These calculated values have been blurred a little, so none is exact

| Formula | Case | Theory | Migration barrier (in all three dimensions) [eV] |
|---|---|---|---|
| Nb | N interstitial, bcc | approximate r2SCAN | 1.23 |